Machine-learning estimates, not calculations

Task: estimate the surrogate r²SCAN+rVV10 result for hexagonal NbB2(0001) with a cubic TiIr3(110) overlayer.
Answer: work of separation 6.32 J/m²

Task: estimate the surrogate r²SCAN+rVV10 result for hexagonal Na3P(10-10) with a rhombohedral KErTe2(10-14) overlayer.
Answer: work of separation 0.52 J/m²

Task: estimate the surrogate r²SCAN+rVV10 result for cubic InAs(100) with a cubic Co2FeAl(100) overlayer (remark: this method failed a lab check: work of separation).
Answer: work of separation 2.95 J/m²

Q: What does surrogate r²SCAN+rVV10 give for InSe(0001) (P63/mmc) with a trigonal BaMg2Sb2(0001) overlayer?
A: The work of separation is 0.33 J/m².

Q: What does surrogate r²SCAN+rVV10 give for orthorhombic P(010) with a cubic LiZnP(110) overlayer?
A: The work of separation is 0.44 J/m².

Task: estimate the surrogate r²SCAN+rVV10 result for hexagonal Zr5Si3(10-10) with a cubic ThTe(110) overlayer.
Answer: work of separation 2.63 J/m²

Task: estimate the surrogate r²SCAN+rVV10 result for tetragonal BaTiO3(100) with an orthorhombic TaB(010) overlayer (remark: this method failed a lab check: work of separation).
Answer: work of separation 3.29 J/m²

Q: What does surrogate r²SCAN+rVV10 give for rhombohedral Ga2O3(01-12) with a cubic NbIr3(110) overlayer (remark: this method failed a lab check: work of separation)?
A: The work of separation is 2.5 J/m².

Q: What does surrogate r²SCAN+rVV10 give for orthorhombic AgCuS(100) with a rhombohedral Ba2NF(01-12) overlayer?
A: The work of separation is 0.73 J/m².

Task: estimate the surrogate r²SCAN+rVV10 result for monoclinic Pt5Se4(001) with a cubic Nb3Sn(110) overlayer.
Answer: work of separation 3.45 J/m²

Q: What does surrogate r²SCAN+rVV10 give for hexagonal V2GaC(0001) with a cubic LaNi2(100) overlayer?
A: The work of separation is 3.73 J/m².

Task: estimate the surrogate r²SCAN+rVV10 result for tetragonal In(110) with a hexagonal RhTe(10-10) overlayer.
Answer: work of separation 1.27 J/m²

Q: What does surrogate r²SCAN+rVV10 give for tetragonal LaOF(101) with a cubic CoAl(111) overlayer (remark: this method failed a lab check: work of separation)?
A: The work of separation is 1.68 J/m².

Task: estimate the surrogate r²SCAN+rVV10 result for orthorhombic CsS(101) with a cubic V3Sn(100) overlayer (remark: this method failed a lab check: work of separation).
Answer: work of separation 1.6 J/m²

Task: estimate the surrogate r²SCAN+rVV10 result for NbC(110) covered by Na(110) (remark: this method has passed no lab check, and failed one on pairs that react).
Answer: work of separation 1.66 J/m²

Q: What does surrogate r²SCAN+rVV10 give for P6/mmm SrAg5(10-10) on I4/mcm Fe2B(001)?
A: The work of separation is 2.25 J/m².

Q: What does surrogate r²SCAN+rVV10 give for P63/mmc Lu(10-11) on C2/c ZnSiO3(110) (remark: this method failed a lab check: work of separation)?
A: The work of separation is 2.91 J/m².

Q: What does surrogate r²SCAN+rVV10 give for P63/mmc Ru(10-11) on Pm-3n V3Ge(110)?
A: The work of separation is 5.77 J/m².

Q: What does surrogate r²SCAN+rVV10 give for La(111) on KBr(110) (rock salt structure) (remark: this method failed a lab check: a work of adhesion's change between two substrates)?
A: The work of separation is 0.54 J/m².

Task: estimate the surrogate r²SCAN+rVV10 result for hexagonal CrSb(0001) with a cubic Yb(110) overlayer.
Answer: work of separation 1.88 J/m²

Task: estimate the surrogate r²SCAN+rVV10 result for rhombohedral RhF3(0001) with a hexagonal Ta2GaC(0001) overlayer (remark: this method failed a lab check: work of separation).
Answer: work of separation 5.04 J/m²

Task: estimate the surrogate r²SCAN+rVV10 result for P63/mmc Dy(10-10) on I4/mmm K2HgO2(001) (remark: this method failed a lab check: work of separation).
Answer: work of separation 1.48 J/m²

Task: estimate the surrogate r²SCAN+rVV10 result for cubic ZnTe(111)B with a hexagonal Re(0001) overlayer (remark: this method failed a lab check: work of separation).
Answer: work of separation 2.16 J/m²

Task: estimate the surrogate r²SCAN+rVV10 result for BaO-terminated BaTiO3(001) covered by AgMg(110) (remark: this method failed a lab check: a work of adhesion's change between two substrates).
Answer: work of separation 0.57 J/m²

Q: What does surrogate r²SCAN+rVV10 give for orthorhombic Sr2SnS4(010) with a tetragonal La2BiO2(101) overlayer (remark: this method failed a lab check: work of separation)?
A: The work of separation is 1.09 J/m².

Task: estimate the surrogate r²SCAN+rVV10 result for rhombohedral CaCO3(10-14) with a tetragonal YSi2(101) overlayer (remark: this method failed a lab check: work of separation).
Answer: work of separation 0.82 J/m²

Task: estimate the surrogate r²SCAN+rVV10 result for cubic HfO2(111) with a tetragonal Co2B(110) overlayer (remark: this method failed a lab check: work of separation).
Answer: work of separation 1.72 J/m²

Task: estimate the surrogate r²SCAN+rVV10 result for P63/mmc TiSe(10-10) on Fm-3m K2S(111) (remark: this method failed a lab check: work of separation).
Answer: work of separation 0.22 J/m²

Q: What does surrogate r²SCAN+rVV10 give for cubic YbIn(111) with a cubic ThTe(111) overlayer?
A: The work of separation is 2.75 J/m².

Q: What does surrogate r²SCAN+rVV10 give for hexagonal Pd2Si(0001) with a hexagonal Zr2InN(0001) overlayer?
A: The work of separation is 4.4 J/m².

Task: estimate the surrogate r²SCAN+rVV10 result for Fd-3m YRh2(110) on I4/mmm Pa(110).
Answer: work of separation 4.84 J/m²

Task: estimate the surrogate r²SCAN+rVV10 result for tetragonal V3S(101) with a cubic LaMg3(111) overlayer.
Answer: work of separation 2.42 J/m²